Approximate values from a learned model (not simulated directly):

Calculations on titanium vacancy diffusion in orthorhombic Ir4Ti3Zn (Pmma) (path: the easiest) with ML-r2SCAN on a learned potential's paths yield a migration energy of 1.80 eV. With ML-PBEsol, we obtain for orthorhombic B4Ba4CaKO28Si8(111) (Fmm2) a specific surface energy of 0.85 J m⁻².